crystal  space group  method  average interband ε₂ between 800 and 2500 nm
ordered Hf0.25Zr0.75V2  R3m  ML-r2SCAN  45.2
Ba18Mg8Nb4N7  P2_12_12  ML-r2SCAN  22.6